Estimates for ideal, clean interfaces

Task: estimate the surrogate r²SCAN+rVV10 result for rhombohedral Ga$_2$O$_3$ (01-12)/wurtzite-derived Zn$_2$PN$_3$ (100).
Answer: interfacial work of separation 2.6 J m⁻²

Q: What does surrogate r²SCAN+rVV10 give for β-WP$_2$ (021)/C40 TaGe$_2$ (10-11)?
A: The interfacial work of separation is 2.06 J m⁻².

Q: What does surrogate r²SCAN+rVV10 give for fcc Ag (110)/trigonal GaAsO$_4$ (01-12) (remark: this method failed a lab check: work of separation)?
A: The interfacial work of separation is 0.96 J m⁻².

Q: What does surrogate r²SCAN+rVV10 give for fcc Ag (111)/cubic CoAl (110)?
A: The interfacial work of separation is 2.53 J m⁻².

Task: estimate the surrogate r²SCAN+rVV10 result for Fm-3m Ir(110) on P-6m2 ZrTe(11-20).
Answer: interfacial work of separation 3.9 J m⁻²

Task: estimate the surrogate r²SCAN+rVV10 result for trigonal Ta$_2$C (01-11)/hexagonal Cr$_2$AlC (10-10).
Answer: interfacial work of separation 2.75 J m⁻²

Task: estimate the surrogate r²SCAN+rVV10 result for tetragonal PrOCl (001)/orthorhombic Li$_2$PdO$_2$ (001).
Answer: interfacial work of separation 0.28 J m⁻²

Q: What does surrogate r²SCAN+rVV10 give for I4/mcm Mo5Ge3(101) on P63/mmc MoSe2(0001) (remark: this method failed a lab check: work of separation)?
A: The interfacial work of separation is 0.93 J m⁻².

Task: estimate the surrogate r²SCAN+rVV10 result for fcc Pt (100)/tetragonal Ba$_3$TiS$_5$ (001) (remark: this method failed a lab check: work of separation).
Answer: interfacial work of separation 1.73 J m⁻²

Task: estimate the surrogate r²SCAN+rVV10 result for fcc Ag (111)/α-CdP$_2$ (110) (remark: this method failed a lab check: work of separation).
Answer: interfacial work of separation 1.1 J m⁻²

Q: What does surrogate r²SCAN+rVV10 give for cubic PtAl (111)/hexagonal Ti (10-11)?
A: The interfacial work of separation is 4.74 J m⁻².

Task: estimate the surrogate r²SCAN+rVV10 result for cubic MgPd (111)/antiperovskite K$_3$OI (100) (remark: this method failed a lab check: work of separation).
Answer: interfacial work of separation 1.27 J m⁻²